# Learned estimates of DFT results (not calculations)

an ML model of a dielectric-dependent hybrid+SOC run on PbHf0.75Sn0.25O3/Ba0.5Sr0.5ZrO3 on NaTaO3(001) (remark: this method failed a lab check) finished: ΔEc (Ba0.5Sr0.5ZrO3 relative to PbHf0.75Sn0.25O3) = 1.3 eV
ML-HSE06 run on Y2ZrO5 (space group P-1) finished: optical dielectric constant = 3.9
ML-r²SCAN+U+rVV10 run on Sr2HgF6 (space group Cmce) finished: formation energy per atom = -3.4 eV atom⁻¹
ML-r²SCAN+rVV10 run on Immm CsO(011) on R-3m LiRhO2(10-14) (remark: this method failed a lab check) finished: work of separation = 0.4 J m-2
ML-r²SCAN+rVV10 run on amorphous Fe63Bi37 oxide (remark: a learned potential made the glass) finished: formation energy = -1.7 eV atom⁻¹
ML-HSE06 run on ZnGaO(BO3) (space group Pnma), (100) slab, from the bulk band edges finished: valence band maximum below the vacuum level = 7.6 eV
an ML model of a dielectric-dependent hybrid+SOC run on β-Ga2O3/β-Al0.25Ga1.75O3 on β-Al0.5In0.25Ga1.25O3(001) (remark: this method failed a lab check) finished: ΔEc (β-Al0.25Ga1.75O3 relative to β-Ga2O3) = 0.2 eV
ML-r²SCAN+rVV10 run on Cs10CrAs14O3SI2 (space group P1) finished: bulk modulus K = 11 GPa
ML-r2SCAN run on Y2Rh3Zn (space group R-3m), (10-14) slab finished: surface energy γ = 1.7 J m-2
ML-r²SCAN with hybrid band edges run on amorphous Y0.7Ga0.3O1.29N0.14–gallium nitride interface (remark: a learned potential made the glass; this method failed a lab check) finished: ΔEc (Y0.7Ga0.3O1.29N0.14 relative to GaN) = 1.2 eV
ML-r2SCAN run on CdSO3 (space group P21/c) finished: optical dielectric constant = 3.2
ML-r²SCAN+rVV10 run on monolayer gallium(II) sulfide/thallium(10-10) interface finished: unrelaxed interfacial cleavage energy = 0.3 J m-2
ML-r²SCAN+rVV10 with HSE06 band edges run on P-6m2 niobium nitride (10-10)/P4_2/mbc selenium dioxide (100) stack (remark: this method failed a lab check) finished: barrier height ΦBn = 1.7 eV
ML-r²SCAN+D3 run on amorphous Sb16Se57Te27 (remark: a learned potential made the glass) finished: formation energy = 0.0 eV atom⁻¹
ML-r2SCAN run on Ga2GeO5 (space group P2_1/c), T/K = 300 finished: lattice contribution to thermal conductivity in the isotopically pure limit = 7 W/m-K
ML-r2SCAN run on AlPdGa (space group Cm), (001) surface finished: work function Φ = 4.4 eV
an ML model of a learned potential run on 58.2SiO2-27Ta2O5-14.9Y2O3 glass (mol%) finished: ρ_mass = 4.9 g/cc
ML-r²SCAN+rVV10 run on K2Mg3Se4 (space group Ibam), T/K = 300 finished: lattice contribution to thermal conductivity in the isotopically pure limit = 1.1 W/m-K
ML-r2SCAN run on Sc6Al2In3BiO2 (space group I-4m2) (remark: without LO-TO splitting) finished: highest Γ-point phonon frequency = 436 cm⁻¹
ML-r²SCAN+rVV10 run on P-3m1 MgI2(0001) on I4/mmm Bi2S2Te(101) (remark: this method failed a lab check) finished: work of separation = 0.2 J m-2
ML-r2SCAN run on Cu host with Mg solute at T = 450 K finished: intergranular segregation free energy = -0.5 eV
ML-HSE06 run on C15F15NO (space group P21) finished: estimated bandgap energy = 4.0 eV
ML-r2SCAN run on VIr3 contact to zinc telluride (001) finished: interface energy per unit area = 1.5 J m-2
ML-r²SCAN with HSE06 band edges run on Ca4YAsS4 (space group Immm), sulfur vacancy (V_S), optimal growth conditions for forming the defect (remark: further charges may be stable) finished: defect formation energy at mid-gap = 0.4 eV